Approximate values from a learned model for possibly hypothetical materials (not first-principles results):

When CaPd3Bi in Imma is calculated with ML-r2SCAN meta-GGA, the ρλ along the worst axis is 26.9 ×10⁻¹⁶ Ω m².

We ran ML-r2SCAN+U on Al4Mn13Sb2Si2O28 in C2/m and found that its total magnetic moment per atom is 0.002 μB per atom.